Surrogate-model predictions

Calculations on the Sn_Al-K_i complex in wurtzite AlN (P63mc) with estimated HSE06 yield a binding energy in the neutral charge state of 2.3 eV.
Calculations on a K_i interstitial paired with an O interstitial in cubic In2O3 with ML-predicted HSE06 yield a pair binding energy for a Fermi level at the host's own trapped hole's level of -0.71 eV.
Calculations on Na on Be's site next to interstitial H in wurtzite BeO with ML-estimated HSE06 yield an equilibrium binding energy at the valence band's top of 0.29 eV.
With ML-estimated HSE06, we obtain for substitutional Ta on the Al site and the V_O defect side by side in α-Al2O3 (R-3c) a fixed-charge binding energy for Ta_Al(-2) + v_O(-2) → Ta_Al–v_O(-4) of 3.02 eV.
Calculations on tellurium at an oxygen site beside sulfur on the oxygen site in polar orthorhombic HfO2 with surrogate HSE06 yield a complex binding energy, S_O(+2) + Te_O(0) → S_O–Te_O(+2) of 1.43 eV.
Calculations on the Sc-on-Zn substitution as a nearest neighbour of one Cl atom in place of a host S atom in zinc-blende ZnS with surrogate HSE06 yield a pair binding energy at total charge +1 of 0.33 eV.
Calculations on Sn on the Si site paired with a K_i interstitial in quartz (SiO2) (P3221) with ML-HSE06 yield a binding energy (positive if they attract) (Fermi level at the conduction band's bottom) of 1.86 eV.
Calculations on Si replacing a Mo atom beside P at a Mo site in 2H-MoS2 (P63/mmc) with estimated HSE06 yield a pair binding energy for a Fermi level at mid-gap of -0.01 eV.
With ML-HSE06, we obtain for a complex of a vacancy on the Si sublattice and the Pd-on-Si substitution at nearest-neighbour separation in silicon a defect-pair binding energy for Pd_Si(0) + v_Si(-1) → Pd_Si–v_Si(-1) of 3.07 eV.
With ML-estimated HSE06, we obtain for a nearest-neighbor pair of a Na atom at an interstitial site and a Mn interstitial in zinc-blende GaSb a binding energy of the 0 complex of 0.2 eV.
With estimated HSE06, we obtain for substitutional Nb on the Zr site next to the Mg-on-Zr substitution in monoclinic ZrO2 a pair binding energy for a Fermi level at the host's own trapped hole's level of -0.03 eV.
With estimated HSE06, we obtain for the Ga_Sr-Sn_Ti complex in tetragonal SrTiO3 a binding energy of the neutral pair of -0.07 eV.
With ML-estimated HSE06, we obtain for a complex of one Al atom in place of a host Si atom and substitutional In on the Si site at nearest-neighbour separation in β-Si3N4 a pair binding energy for a Fermi level at mid-gap of -0.74 eV.
Calculations on As on Te's site next to W on Cd's site in zinc-blende CdTe with surrogate HSE06 yield a binding energy at E_F = the conduction band's bottom of 0.25 eV.
With surrogate HSE06, we obtain for the first-neighbour pair formed by an interstitial Cr atom and the Sc-on-Ga substitution in wurtzite GaN a binding energy with the Fermi level at the conduction band's bottom of 0.41 eV.
Calculations on the Al_Hf-Sr_Hf pair in Hf0.5Zr0.5O2 in hafnia's polar orthorhombic form, with Hf and Zr in alternate (001) planes with ML-predicted HSE06 yield a binding energy evaluated at the conduction band's bottom of 0.09 eV.
With estimated HSE06, we obtain for a single Li interstitial and the Fe_i defect side by side in zinc-blende SiGe (an ordered alloy) a binding energy (positive if they attract) (Fermi level at mid-gap) of 0.19 eV.
Calculations on interstitial Co next to interstitial F in diamond with surrogate HSE06 yield an equilibrium binding energy at the conduction band's bottom of 0.46 eV.
Calculations on the Ge_C-F_i pair in 3C-SiC with ML-HSE06 yield a binding energy of the 0 complex of 0.99 eV.
With estimated HSE06, we obtain for W on Ga's site next to interstitial H in beta-Ga2O3 (C2/m) a binding energy when E_F lies at the host's own trapped hole's level of -0.96 eV.
Calculations on Cl substituting for O with Fe substituting for Zn as its nearest neighbour in wurtzite ZnO (P63mc) with ML-estimated HSE06 yield an energy lowering upon pairing, Cl_O(+1) + Fe_Zn(0) → Cl_O–Fe_Zn(+1) of 0.09 eV.
With ML-HSE06, we obtain for a single La atom replacing B next to Zn substituting for B in cubic BN a neutral binding energy of 1 eV.
Calculations on arsenic at an indium site next to the indium vacancy in zinc-blende InP with ML-estimated HSE06 yield a E_B (neutral) of 1.66 eV.
Calculations on the P_O substitutional defect immediately neighbouring a single Co interstitial in A-La2O3 with surrogate HSE06 yield a binding energy (attraction positive) for P_O(+3) + Co_i(+1) → P_O–Co_i(+4) of 0.33 eV.